## rhombohedral Ga3Co3Ge (R-3m)
ML-r2SCAN results
plasma energy ħω_p: 4.26 eV

## orthorhombic GaCdCa (Pnma)
ML-r2SCAN+rVV10 results
plasma energy ħω_p: 3.94 eV

## rhombohedral PdIr2Li (R-3m)
ML-r2SCAN results
plasma energy ħω_p: 6.62 eV

## monoclinic Zn5Ag6Pd (C2/m)
ML-r2SCAN results
plasma energy ħω_p: 7.67 eV

## monoclinic Al2CoLa8 (C2/m)
ML-r2SCAN results
plasma energy ħω_p: 2.25 eV

## NiPd2Zn (P4/mmm)
ML-r2SCAN results
unscreened plasma frequency ω_p from the r²SCAN functional: 5.32 eV

## Ba4MgAu (P21/m)
ML-r2SCAN results
plasma energy ħω_p: 1.68 eV

## trigonal Nb10Ge6B (P-31m)
ML-r2SCAN results
plasma energy ħω_p: 3.08 eV